Formula; Symmetry; Functional; Remark; Result
LaNi5Zn7(103) slab; #44; ML-RPBE; -; adsorption energy of H by RPBE -0.46 eV
monolayer MoSSe (S side down) supported on Hf(0001); -; ML-r²SCAN+rVV10 with HSE06 band edges; this method failed a lab check; electron barrier 0.80 eV
monolayer SnO supported on Pd(100); -; ML-r²SCAN+rVV10 with HSE06 band edges; this method failed a lab check; electron barrier 2.08 eV
MgS0.8125Se0.1875/In0.0625Al0.5Ga0.4375Sb on In0.25Al0.75Sb(001); -; ML-HSE06+SOC; this method failed a lab check; electron barrier from the first layer into the second 0.13 eV